ML estimates for real and hypothetical materials (not first-principles results)

| Formula | Functional | Remark | Formation energy [eV/atom] |
|---|---|---|---|
| nickel-molybdenum-phosphorus metallic glass (61 at.% Ni, 10 at.% Mo and 29 at.% P) | ML-r²SCAN | a learned potential made the glass | -0.36 |